- Hg1 Li1 Se4 (#13): ML-r2SCAN shifted to the HSE06 gap Δn(λ → ∞) 0.46
- Cr1 Ge4 O10 Pb1 (#130): ML-r2SCAN+U shifted to the HSE06 gap Δn(λ → ∞) 0.0160